ML-r2SCAN gives BaZnIn2Ge (space group Cm) a bulk modulus of 47 GPa.

ML-r2SCAN gives orthorhombic intermetallic LaPt₂ (space group Cmmm) a bulk modulus of 130 GPa.

ML-r2SCAN gives hexagonal intermetallic Th₅Zn₃ (space group P6₃/mcm) a bulk modulus of 65 GPa.

ML-r2SCAN predicts that tetragonal intermetallic Ti₅WSn₂ (space group I4/mmm) has a bulk modulus of 133 GPa.